Machine-learning estimates, not calculations

hexagonal BaAg$_5$ (11-21)/cubic Al (111)
functional: surrogate r2SCAN+rVV10
work of separation: 1.76 J/m²

Fm-3m ScS(100) on Pm-3m LaZn(110)
functional: surrogate r2SCAN+rVV10
work of separation: 1.24 J/m²